Estimates for ideal, clean interfaces

ML-estimated r2SCAN+rVV10 predicts that HfSi(001) grown on RuO$_2$(100) has a work of separation of 3.88 J/m2.

ML-estimated r2SCAN+rVV10 predicts that TaB(010) grown on CrB$_4$(100) has a work of separation of 5.57 J/m2.

ML-estimated r2SCAN+rVV10 predicts that HfTe$_3$(001) grown on MgAg(110) has a work of separation of 0.9 J/m2.

ML-estimated r2SCAN+rVV10 gives Pnnm CrB4(001) on F-43m AlP(110) (remark: this method failed a lab check: work of separation) a work of separation of 2.12 J/m2.